These calculated values have been blurred a little, so none is exact.

If approximate HSE06 is used for a Mg–Ga defect pair (Mg_Ga–Ga_As) in zinc-blende gallium arsenide (#216), the resulting pairing energy (neutral defects, positive means attraction) is 0.8 eV.
The pairing energy (neutral defects, positive means attraction) for a Sc–Sc defect pair (Sc_Mg–Sc_Mg) in B1 magnesium oxide, according to approximate HSE06, is 0.8 eV.
Approximate r2SCAN predicts the segregation energy at the most favorable site for the Li impurity in Cu at T = 800 K to be about -0.18 eV.
For the pairing energy (Fermi energy at mid-gap, positive means attraction) of a H–H defect pair (H_i–H_i) in zinc-blende SiGe (alloy in an ordered configuration), approximate HSE06 yields 1.61 eV.
